Machine-learning estimates, not calculations

Ni3Sn4(100) (C2/m)/TiW(111) (Fd-3m) [bcc (111)] interface by ML-predicted r²SCAN+rVV10 -> work of separation 4.4 J/m²
YGe(010) (Cmcm)/NaInS2(10-14) (R-3m) interface by ML-predicted r²SCAN+rVV10 (remark: this method failed a lab check: work of separation) -> work of separation 1.34 J/m²